Estimates for ideal, clean interfaces

| Formula | Method | Ideal work of separation [J/m^2] |
|---|---|---|
| Ti5Te4 (110) [I4/m] covered by niobium-germanium (100) [Pm-3n] | surrogate r²SCAN+rVV10 | 1.8 |
| zirconium monotelluride (10-11) [P-6m2] covered by SrMg (110) [Pm-3m] | surrogate r²SCAN+rVV10 | 1.5 |